Estimates from a network trained on simulations for possibly hypothetical materials (not simulated directly):

ML-r2SCAN run on NiZn2MnS4 (space group I-42m, #121) finished: interband part of Im ε(ω) at a photon energy of 0.75 eV = 8
ML-r2SCAN run on ordered RhAl0.5Ga0.5 (space group Fm-3m, #225) finished: average interband ε₂ between 800 and 2500 nm = 17
ML-r2SCAN run on Th4PdAg (space group I422, #97) finished: optical absorption per unit volume of a small spherical particle in water between 700 and 1350 nm = 2.7 μm²/μm³
ML-r2SCAN shifted to the HSE06 gap run on Rb2NaIrSe6 (space group Fm-3m) finished: direct-transition absorption coefficient α(589 nm) = 28 per μm